Approximate values from a learned model for real and hypothetical materials (not first-principles results).

With ML-r2SCAN+D3, we obtain for a-Ga44Si10Te16S30 (at.%) (remark: a learned potential made the glass) an energy of formation of -0.4 eV/atom.
With ML-DFT (r2SCAN), we obtain for amorphous Sb83Ti17 oxide (remark: a learned potential made the glass) an energy of formation of -1.9 eV/atom.
With ML-r2SCAN+D3, we obtain for a-Ge23Si19Sb34Se24 (at.%) (remark: a learned potential made the glass) an energy of formation of 0.0 eV/atom.
Calculations on amorphous Mg49Si38Y13 oxide with ML-DFT (r2SCAN) (remark: a learned potential made the glass) yield an energy of formation of -3.1 eV/atom.
With ML-DFT (r2SCAN), we obtain for amorphous Al51As31Sc18 oxide (remark: a learned potential made the glass) an energy of formation of -2.9 eV/atom.
With ML-DFT (r2SCAN), we obtain for a-(SiO2)0.621(La2O3)0.262(Al2O3)0.117 (remark: a learned potential made the glass) an energy of formation of -3.3 eV/atom.
Calculations on a-Sb16Te84 (at.%) with ML-r2SCAN+D3 (remark: a learned potential made the glass) yield an energy of formation of 0.1 eV/atom.
Calculations on amorphous Mg68Al26Sr6 oxide with ML-DFT (r2SCAN) (remark: a learned potential made the glass) yield an energy of formation of -2.9 eV/atom.
With ML-r2SCAN+D3, we obtain for a-Ga18Si16Te66 (at.%) (remark: a learned potential made the glass) an energy of formation of -0.1 eV/atom.
With ML-DFT (r2SCAN), we obtain for amorphous Si79Al11Ti10 oxynitride with 16% N (remark: a learned potential made the glass) an energy of formation of -2.6 eV/atom.
With ML-r2SCAN+D3, we obtain for amorphous Ge30As15Si11Se44 (remark: a learned potential made the glass) an energy of formation of -0.1 eV/atom.
With ML-DFT (r2SCAN), we obtain for amorphous Si70Y15Al15 oxynitride with 36% N (remark: a learned potential made the glass) an energy of formation of -2.3 eV/atom.
With ML-DFT (r2SCAN), we obtain for amorphous Al66As31Ti3 oxynitride with 16% N (remark: a learned potential made the glass) an energy of formation of -2.5 eV/atom.
With ML-r2SCAN+D3, we obtain for a-Ga11Si4Te85 (at.%) (remark: a learned potential made the glass) an energy of formation of 0.0 eV/atom.
With ML-DFT (r2SCAN), we obtain for a-(SiO2)0.5(SrO)0.39(MgO)0.11 (remark: a learned potential made the glass) an energy of formation of -3.1 eV/atom.
With ML-DFT (r2SCAN), we obtain for amorphous Si39Sc36Y25 oxide (remark: a learned potential made the glass) an energy of formation of -3.4 eV/atom.